Machine-learning estimates for materials that may not exist:

ML-r²SCAN and r²SCAN+rVV10 predicts that HfZrSn2F12 (space group Imm2) has a high-frequency dielectric constant of 2.7.
ML-r²SCAN+U gives monoclinic Li$_{2}$Ti$_{3}$MnO$_{8}$ (space group P2$_{1}$) a high-frequency dielectric constant of 4.8.
ML-r²SCAN predicts that orthorhombic BaMg$_{2}$Al$_{4}$Sn$_{3}$N$_{10}$ (space group Pmn2$_{1}$) has a r2SCAN high-frequency relative permittivity of 5.2.
ML-r²SCAN gives InZr2TaO8 (space group P-1) a r2SCAN high-frequency relative permittivity of 4.8.